# ML estimates for possibly hypothetical materials (not first-principles results)

When Br3 Cl1 Se1 in Pmn21 is calculated with ML-r²SCAN+rVV10, the hole effective mass mh* is 1.98 m₀.